Surrogate-model predictions for materials that may not exist:

glassy As0.44Sb0.25Se0.31 was studied in ML-r2SCAN+rVV10 (remark: a learned potential made the glass), where its mass density equals 5.12 g cm⁻³.

glassy Hf0.9Pb0.1O1.9 was studied in ML-r2SCAN+rVV10 (remark: a learned potential made the glass), where its mass density equals 9.38 g cm⁻³.

Within ML-r2SCAN+rVV10, amorphous Ge8Te73Se19 (remark: a learned potential made the glass) is found to have a mass density of 5.39 g cm⁻³.

amorphous La61Al39 oxynitride with 68% N was studied in ML-r2SCAN+rVV10 (remark: a learned potential made the glass), where its mass density equals 5.42 g cm⁻³.

glassy Si0.39Y0.38Zr0.23O1.81 was studied in ML-r2SCAN+rVV10 (remark: a learned potential made the glass), where its mass density equals 4.25 g cm⁻³.

Within ML-r2SCAN+rVV10, glassy Sn0.53In0.38Zn0.09O1.72 (remark: a learned potential made the glass) is found to have a mass density of 6.66 g cm⁻³.

Within ML-r2SCAN+rVV10, amorphous Si72Co22B6 oxide (remark: a learned potential made the glass) is found to have a mass density of 2.59 g cm⁻³.

melt-quenched amorphous Fe0.77W0.04B0.19 was studied in ML-r2SCAN (remark: a learned potential made the glass), where its mass density equals 8.08 g cm⁻³.